# Predictions of a model fitted to DFT for real and hypothetical materials

With ML-PBE0, we obtain for FrTe2O6 (P1) an εs of 18.
With ML-r²SCAN, from the Fermi surface, we obtain for Pd16TiAc7 (P-3m1) an average plasma frequency ωp of 2.5 eV.
Calculations on substitutional Al on the Zr site in ZrO2 (zirconium oxide) (P21/c) with ML-r²SCAN (remark: further charges may be stable) yield an acceptor ionization energy (0/-1) of 1.0 eV.
With an ML model of the study of a defect (r²SCAN, against HSE06's band edges, with one trapped carrier's self-interaction removed), we obtain for substitutional Sr on the Pa site in PaThO4 (Fd-3m) (remark: further charges may be stable) a mid-gap defect formation energy in the most favourable chemical-potential limit of 0.1 eV.